ML estimates for real and hypothetical materials (not simulated directly):

At the ML-r2SCAN+rVV10 level, a (5 1 0)-oriented surface of Hf3Si (hafnium silicide) (space group #86) shows an E_vac − EF of 3.8 eV.

At the ML-r²SCAN level, a (0 2 1)-oriented surface of Y5In2 intermetallic (space group #72) shows an E_vac − EF of 3.3 eV.

According to ML-r²SCAN, a (1 0 0)-oriented surface of SrGaSn intermetallic (space group #216) has an E_vac − EF of 3.3 eV.

At the ML-r²SCAN level, the Ti2TeO3(0001) surface (space group #164) shows an E_vac − EF of 5.1 eV.